Predictions of a model fitted to DFT.

Al2In2BiSbAs2 [P1], As/Sb site exchange, charge: 0 by ML-r2SCAN+rVV10 => formation energy of a close antisite pair -0.12 eV
CuSeCN [R3m], N and Se on each other's sites, charge: 0 by ML-r2SCAN => formation energy of a close antisite pair 1.44 eV
Ti2Cu2In [P4/mbm], Cu and In on each other's sites, charge: 0 by ML-r2SCAN => formation energy of a close antisite pair 1.34 eV
yttrium palladium germanide (YPd2Ge2) [I4/mmm], Y/Pd site exchange, charge: 0 by ML-r2SCAN => formation energy of a close antisite pair 2.94 eV
zirconium aluminum boride (Zr2AlB2) [Cmmm], Zr/Al site exchange, charge: 0 by ML-r2SCAN => formation energy of a close antisite pair 3.02 eV
copper aluminum oxide (CuAlO2) [R-3m], Cu/Al site exchange, charge: 0 by ML-r2SCAN => formation energy of a close antisite pair 3.81 eV
intermetallic YAlCu [P-62m], Al/Cu site exchange, charge: 0 by ML-r2SCAN => formation energy of a close antisite pair 0.64 eV
cadmium scandium sulfide (CdSc2S4) [Fd-3m], Sc/Cd site exchange, charge: 0 by ML-r2SCAN => formation energy of a close antisite pair 1.26 eV
strontium copper sulfide (SrCuS) [P6_3/mmc], Cu/S site exchange, charge: 0 by ML-r2SCAN+rVV10 => formation energy of a close antisite pair 3.63 eV
Co5InS [P4/mmm], In and Co on each other's sites, charge: 0 by ML-r2SCAN => formation energy of a close antisite pair 1.49 eV
Zr14Pt2SeS21 [P-6m2], S/Zr site exchange, charge: 0 by ML-r2SCAN+rVV10 => formation energy of a close antisite pair 4.83 eV
lithium gallium molybdenum nitride (Li3GaMoN14) [P1], Ga/Li site exchange, charge: 0 by ML-r2SCAN => formation energy of a close antisite pair 1.31 eV
AgHg2AlTe4 [I-42m], Ag and Hg on each other's sites, charge: 0 by ML-r2SCAN+rVV10 => formation energy of a close antisite pair 0.17 eV
CaZn8Mo3Ir4W4 [Pm-3m], Ir/Zn site exchange, charge: 0 by ML-r2SCAN => formation energy of a close antisite pair 0.33 eV
Ca3Ga3TaTi2O14 [P321], Ga/Ti site exchange, charge: 0 by ML-r2SCAN => formation energy of a close antisite pair 0.59 eV
potassium germanide (K3Ge) [Pm-3m], K/Ge site exchange, charge: 0 by ML-r2SCAN => formation energy of a close antisite pair 1.32 eV
manganese aluminum carbide (Mn3AlC) [Pm-3m], Mn/Al site exchange, charge: 0 by ML-r2SCAN => formation energy of a close antisite pair 1.75 eV
palladium selenide (Pd3Se2) [R32], Pd/Se site exchange, charge: 0 by ML-r2SCAN => formation energy of a close antisite pair 2.82 eV
Sc5O2N3 [Immm], N/Sc site exchange, charge: 0 by ML-r2SCAN => formation energy of a close antisite pair 11.47 eV
Sc6Ni3Ge2AsC3 [Pnnm], As/Sc site exchange, charge: 0 by ML-r2SCAN => formation energy of a close antisite pair 4.82 eV
intermetallic ScW7 [Im-3m], Sc/W site exchange, charge: 0 by ML-r2SCAN => formation energy of a close antisite pair 0.90 eV
intermetallic LaNiPd [Pnma], Ni/Pd site exchange, charge: 0 by ML-r2SCAN => formation energy of a close antisite pair 0.25 eV
Li2ZnC6As [P-6m2], Zn/As site exchange, charge: 0 by ML-r2SCAN => formation energy of a close antisite pair 1.94 eV
yttrium hafnium germanide (Y3Hf2Ge3) [Immm], Ge/Y site exchange, charge: 0 by ML-r2SCAN => formation energy of a close antisite pair 4.47 eV